| crystal | symmetry | system | theory | remark | result |
|---|---|---|---|---|---|
| (102) Pm3NS3 surface | No. 62 | - | ML-DFT-r2SCAN | - | surface formation energy 0.70 J/m2 |
| SmAc7O8Te4 | No. 11 | - | ML-DFT-HSE06 | 4f levels left out | predicted band gap 2.74 eV |
| MgMnTeO6 | No. 163 | - | ML-r2SCAN+U | - | predicted band gap 2.78 eV |
| (NF4)(BF4) | Pbcm | - | ML-r2SCAN+rVV10 | - | average electron effective mass 3.9 m₀ |
| AuAl2 (111) contact to 1L-GaTe | - | - | ML-r2SCAN+rVV10 | - | work of separation without relaxation 0.44 J/m2 |
| SGa3As2Se2 | No. 115 | - | ML-DFT-r2SCAN | - | formation energy -0.51 eV/atom |
| (101) Ba4BiSe2 surface | No. 141 | - | ML-r2SCAN+rVV10 | - | work function Φ 2.21 eV |
| bilayer Bi2S2Se | - | - | ML-r2SCAN+rVV10 | this method failed a lab check | ideal work of separation 0.280 J/m2 |
| amorphous Ga65Sn20Y10W5 oxide | - | - | ML-r2SCAN+rVV10 | a learned potential made the glass | Young's modulus (Y) 116 GPa |
| amorphous SnO2–BaO–SiO2 (37 mol% SnO2, 35 mol% BaO, 28 mol% SiO2) | - | - | ML-r2SCAN+rVV10 | a learned potential made the glass | Young's modulus (Y) 63 GPa |
| (211) InBrCl2 surface | No. 136 | from the bulk band edges | ML-DFT-HSE06 | - | ionization energy 8.59 eV |
| cubic perovskite RbCaF3 (110)/tetragonal K2PtCl4 (001), fit 2 | - | - | ML-r2SCAN+rVV10 with HSE06 band edges | - | valence band offset (RbCaF3 relative to K2PtCl4) -4.01 eV |
| triclinic In4Sn3O12 (001)/rhombohedral RbLaS2 (0001) | - | - | ML-r2SCAN+rVV10 with HSE06 band edges | - | valence band offset (In4Sn3O12 relative to RbLaS2) -2.52 eV |
| Cu2SCl | No. 122 | - | ML-DFT-r2SCAN | - | modulus of elasticity in shear 13.6 GPa |
| trisilver arsenide | No. 194 | - | ML-r2SCAN+rVV10, quasi-harmonic to first order | - | αV/3 at 300 K (r2SCAN) 22.5 ppm/°C |
| CH4KClN2S | No. 61 | - | ML-DFT-HSE06 | - | predicted band gap 5.29 eV |
| Mg2SnBr6 | P-31m | - | ML-r2SCAN+rVV10 | - | average electron effective mass 0.82 m₀ |
| Y5MgGa4 | No. 123 | - | ML-DFT-r2SCAN | - | plasma frequency ωp 2.94 eV |
| amorphous P45O28N22H5 at 3.148 g/cm³ | - | - | ML-r2SCAN+rVV10 | a learned potential made the glass | Young's modulus (Y) 263 GPa |
| CsGaTe2 | No. 122 | Cs-on-Ga antisite defect, in the growth that favours it most | ML-r2SCAN+rVV10 with HSE06 band edges | further charges may be stable | defect formation energy E^f for a mid-gap Fermi level 2.37 eV |
| orthorhombic Cs2Se3 (010)/cubic Si (110) | - | - | ML-r2SCAN+rVV10 with HSE06 band edges | - | valence band offset (Cs2Se3 relative to Si) -0.74 eV |
| junction between Ge and GaAs1−xSbx (x = 0.4375) on a (110) GaAs substrate | - | - | ML-HSE06 with spin–orbit coupling | this method failed a lab check | valence band offset (Ge relative to GaAs0.5625Sb0.4375) 0.00 eV |
| H-phase Ti2AlN (0001)/trigonal CaI2 (0001) Schottky contact | - | - | ML-r2SCAN+rVV10 with HSE06 band edges | this method failed a lab check | n-type Schottky barrier height 1.08 eV |
| Sb | R-3m | dilute V solute | ML-r2SCAN+rVV10 | - | solution energy relative to the elemental solute 1.04 eV |